| compound | space group | case | method | remark | result |
|---|---|---|---|---|---|
| PdPt₂S₃ | Pmmm, No. 47 | Li interstitial (Liᵢ), in the growth environment that most promotes this defect | ML-r2SCAN with HSE06 band edges | further charges may be stable | defect formation enthalpy with the Fermi energy at midgap 0.5 eV |
| AgCuAl₂I₄ | I-42m, No. 121 | - | ML-r2SCAN+rVV10 | without LO-TO splitting | maximum zone-center phonon frequency (no LO-TO splitting) 338 1/cm |
| PdCa on amorphous Al2O3 | - | - | ML-r2SCAN meta-GGA | a learned potential made the glass | work of separation W_sep without relaxation 2.1 J/m^2 |
| LuCo₃Mn₂ (0001) surface | P6/mmm, No. 191 | - | ML-DFT (PBEsol) | - | specific surface energy 2.6 J/m^2 |
| CoSc₂VN₄ | C2/m, No. 12 | - | ML-r2SCAN meta-GGA | - | modulus of elasticity in shear 147 GPa |
| orthorhombic MoO₃ (100) on a cubic NbRuSb (110) substrate | - | - | ML-r2SCAN+rVV10 | this method failed a lab check | ideal work of separation (W_sep) 1.6 J/m^2 |
| Ba₆Ir(CN₂)₂N₃ | P2₁2₁2, No. 18 | - | ML-HSE06 hybrid DFT | - | predicted energy gap 1.4 eV |
| β-Al1.25Ga0.75O3/β-Al0.75Ga1.25O3 on β-AlIn0.25Ga0.75O3(−201) | - | - | an ML model of a dielectric-dependent hybrid with spin–orbit coupling | this method failed a lab check | E_v(β-Al₁.₂₅Ga₀.₇₅O₃) - E_v(β-Al₀.₇₅Ga₁.₂₅O₃) -0.2 eV |
| Be₂₃CrO₂₄ | P3m1, No. 156 | - | ML-r2SCAN+U | - | CBM effective mass 19 m_0 |
| Ba₁₈H₂₄La₂O₁₀Se₂ | P-1, No. 2 | - | ML-r2SCAN+rVV10 | - | E_form -1.5 eV/atom |
| glassy HfO₂–WO₃ (77 mol% HfO₂, 23 mol% WO₃) | - | - | ML-r2SCAN+rVV10 | a learned potential made the glass | mass density ρ_m 8.3 g/cc |
| Zr5Sn2N3 | R-3m | neutral Sn vacancy, Sn-rich | ML-r2SCAN meta-GGA | - | formation enthalpy 1.6 eV |